Please note that all values here are machine-learned estimates of the indicated method's results, not actual calculations or measurements. Some random noise has been added.

Modelling Nb(110) on Ta-ended tungsten carbide-type TaN(0001) with 1.3e15 H atoms per square centimetre where the two meet (remark: not checked against measurements) with ML-predicted r2SCAN, one finds that the relaxed work of adhesion is 2.97 J/m².
We report the ML-predicted r2SCAN relaxed work of adhesion for CuAu(101) deposited over P at an areal density of 6.2 nm^-2 on TiSi(210) (FeB structure) (remark: not checked against measurements) as 1.1 J/m².
In the ML-predicted r2SCAN+rVV10 description of Pt(111) deposited over 5.6 atoms of Cr per square nanometre on Al2O3(11-20) (corundum structure) (remark: this method failed a lab check: a work of adhesion's change between two substrates), the relaxed work of separation is about 1.6 J/m2.
Modelling the Au(111)/rock salt-type TiN(110) interface with an amount of Cl equivalent to 0.45 ML (remark: this method has passed no lab check, and failed one on pairs that react) with ML-predicted r2SCAN+rVV10, one finds that the work of separation is 0.45 J/m².
ML-predicted r2SCAN+rVV10 | Hf-ended HfB2(0001) (aluminium diboride structure) coated with CoAl(110), with 9.4 H atoms per square nanometre at the boundary (remark: this method has passed no lab check, and failed one on pairs that react) | impurity-modified work of separation | 2.7 J/m2
Evaluating the interfacial work of separation for Nb(110) bonded to Ta-ended Ta2B(001) (CuAl2 structure) with 6.0e14 atoms/cm² of H in between (remark: this method has passed no lab check, and failed one on pairs that react) with ML-predicted r2SCAN+rVV10 gives about 4.0 J/m².
Checked the ML-predicted r2SCAN+rVV10 work of separation for the Ir(001)/Na2O(111) (antifluorite structure) interface with F at a coverage of 0.47 ML (remark: this method failed a lab check: a work of adhesion's change between two substrates) and got 1.5 J/m².
[ML-predicted r2SCAN+rVV10] The work of separation (relaxed, with the impurity staying on whichever surface gives the lower energy) for Cu(001) in contact with α-MoB-type MoB(112) across an interface containing 6.5 atoms/nm² of S (remark: this method has passed no lab check, and failed one on pairs that react) is 1.16 J/m2.
Based on ML-predicted r2SCAN, the relaxed adhesion energy (work per area to split the interface, minimized over which surface keeps the impurity) for the RuAl(110)/baddeleyite-type ZrO2(111) junction incorporating S at an areal density of 2.0 nm^-2 (remark: not checked against measurements) is estimated at 0.7 J/m2.
